film of Ti₃Cu on amorphous HfO₂
functional: ML-DFT-r2SCAN
remark: a learned potential made the glass
unrelaxed W_sep: 3.75 J/m2

Lu₆O₁₇Si₄ [Pba2]
functional: ML-DD-r²SCANH with spin-orbit coupling
estimated bandgap: 7.74 eV

B₂MnSb₂ [P4/mbm], (201) facet
functional: ML-DFT-r2SCAN
E_surf: 0.40 J/m2

non-crystalline La$_{2}$O$_{3}$-Bi$_{2}$O$_{3}$-ZrO$_{2}$-Y$_{2}$O$_{3}$ (28.7 mol% La$_{2}$O$_{3}$, 26.2 mol% Bi$_{2}$O$_{3}$ and 9 mol% Y$_{2}$O$_{3}$, balance ZrO$_{2}$)
functional: ML-r²SCAN with HSE06's shift
remark: a learned potential made the glass; this method failed a lab check
estimated Tauc gap: 3.55 eV

Fe5Si3B [P63/mcm], (11-22) surface
functional: ML-DFT-r2SCAN
vacuum work function: 4.64 eV

amorphous Hf50Ti33Ta17 oxide
functional: ML-r²SCAN+rVV10
remark: a learned potential made the glass
modulus of elasticity in tension: 130 GPa

amorphous SiO₂/HfO₂ stack with an oxide layer whose cations are 50% vanadium and 50% zirconium at a combined areal density of 10.9×10¹⁴ cm⁻²
functional: ML-DFT-r2SCAN
remark: a learned potential made the glass; this method failed a lab check; the HfO2 is largely crystalline
threshold voltage shift: -0.164 V

Al₇Hf₃Pb [R3̄c]
functional: ML-DFT-r2SCAN
compression modulus: 109 GPa